* Ti3C2 (space group R-3m): ML-r2SCAN meta-GGA resistivity at 300 K 26.8 μΩ cm
* MgNiCl4 (space group Cmmm), at 300 K: ML-r2SCAN+U isotopically pure lattice thermal conductivity 6.4 W/(m K)
* P4/nmm ThOTe(001) on Pm-3m KMgF3(100): ML-r2SCAN+rVV10 with HSE06 band edges valence offset (film less substrate) 3.47 eV
* Mn8CoIrRu2 (space group P-3m1): ML-r2SCAN meta-GGA plasma frequency 2.69 eV
* YPt3/InAlAs2(001) metal-semiconductor junction: ML-r2SCAN with HSE06 band edges (remark: this method failed a lab check) electron barrier 0.52 eV
* K3YBi2Te6 (space group C2/m), pair of K_Bi and Bi_K antisite defects, charge: 0: ML-r2SCAN+rVV10 energy to exchange two nearby atoms 0.70 eV
* Cs2Zn9Hg4Te4Se10 (111) (space group P-1): ML-r2SCAN+rVV10 ionization potential 5.06 eV
* Li6Cu4Ag5Sb5Te20 (101) (space group I-42m): ML-r2SCAN meta-GGA surface energy 0.25 J/m2